Task: estimate the ML-r2SCAN+rVV10 and r2SCAN result for TeSe3S3O (C222_1, #20).
Answer: maximum thickness-shear electromechanical coupling coefficient k² 2.4 %

Q: What does ML-r2SCAN give for CaHfZr2O7 (C2, #5)?
A: The maximum thickness-shear electromechanical coupling coefficient k² is 16.8 %.

Task: estimate the ML-r2SCAN and HSE06 result for MnGa2SeS3 (P1, #1).
Answer: maximum thickness-shear electromechanical coupling coefficient k² 0.9 %

Task: estimate the ML-r2SCAN result for La4NS3Br3 (P6_3mc, #186).
Answer: maximum thickness-shear electromechanical coupling coefficient k² 0.7 %